ML estimates

Crystal & Space group & Functional & Reflectance (650 nm) [%] \\
\hline
Sr2MgSi3Ge4 & P-4m2 & ML-r2SCAN meta-GGA & 49.2 \\